# Machine-learning estimates (not first-principles results)

| compound | symmetry | theory | result |
|---|---|---|---|
| monoclinic Rb2CdP2Te6 | P21/c | ML-r2SCAN+rVV10 shifted to the HSE06 gap | refractive index at 589 nm 3.27 |
| orthorhombic zinc silicide (Zn2Si) | Pnma | ML-r2SCAN | lowest plasma frequency 3.07 eV |
| zinc-blende boron antimonide | - | ML-r2SCAN | strongest infrared line 598 cm-1 |
| Sr3MgSi3S10 | P21/c | ML-r2SCAN+rVV10 | vibrational free energy (100 K) 42.1 meV/atom |